compound  symmetry  functional  Young's modulus [GPa]
Zr6MoN4O9  P-1  ML-DFT (r2SCAN)  233